Predictions of a model fitted to DFT for materials that may not exist (not first-principles results):

When RhAu3 [I4/mmm] is calculated with ML-DFT-r2SCAN, the elastic constant C44 is 51.5 GPa.
We ran ML-DFT-r2SCAN on YGa7Cu13Ni14Pt6 [P-6m2] and found that its elastic constant C44 is 58.4 GPa.
We ran ML-DFT-r2SCAN on Th2Al8Pd9Pt3 [P1] and found that its elastic constant C44 is 52.8 GPa.
When Zn6Ga9Co2Ir [P222_1] is calculated with ML-DFT-r2SCAN, the elastic constant C44 is 52.5 GPa.
We ran ML-r2SCAN+rVV10 on Rb2Th3Sc6Te12S3 [I-4] and found that its elastic constant C44 is 15.0 GPa.
We ran ML-DFT-r2SCAN on NaSr2Hf2Fe4Si10 [P4mm] and found that its elastic constant C44 is 54.4 GPa.
When Ho6RhBi2 [P-62m] is calculated with ML-r2SCAN+rVV10, the elastic constant C44 is 46.4 GPa.
When KNi(AsO4)2 [C2/m] is calculated with ML-r2SCAN+U, the elastic constant C44 is 28.3 GPa.